Estimates from a network trained on simulations (not simulated directly).

CdAs$_{2}$ (110)/AgScO$_{2}$ (0001) interface by ML-r²SCAN+rVV10 with HSE06 band edges -> valence offset (film less substrate) 1.04 eV
Si$_{0.7}$Ti$_{0.3}$O$_{2}$/Ge by ML-r²SCAN with hybrid band edges (remark: a learned potential made the glass; this method failed a lab check) -> electron barrier 2.54 eV
CaInLa (P6$_{3}$/mmc, no. 194) by ML-DFT-r2SCAN -> shear modulus 26.7 GPa
F$_{6}$KNaTi(010) slab (P$\bar{1}$, no. 2) by ML-r²SCAN+rVV10 -> ionization potential 8.49 eV
Cs2BeF4 (Pnma) by ML-DFT-r2SCAN -> electron effective mass 0.47 m_e
H$_{4}$KLi$_{4}$N$_{4}$Na$_{3}$ (P1, no. 1) by ML-DFT-r2SCAN -> electron effective mass 0.46 m_e
C$_{3}$MnTa$_{2}$(0001) slab (P6$_{3}$/mmc, no. 194) by ML-DFT-r2SCAN -> work function 3.71 eV
CaCl$_{6}$NaRh (P$\bar{3}$1c, no. 163) by ML-r²SCAN+rVV10 -> formation energy -1.78 eV/atom